# Predictions of a model fitted to DFT for known or invented materials (not calculations)

With ML-r2SCAN, we obtain for rhombohedral Cs2 Ni19 O32 Si6 in #160 a magnetic moment of 0.001 μB per atom.